These calculated values have been blurred a little, so none is exact

At the approximate HSE06 level, Hf on Al's site next to a vacancy of Al in corundum (Al2O3) shows a transition level above valence band (-1/-2) of 1.45 eV.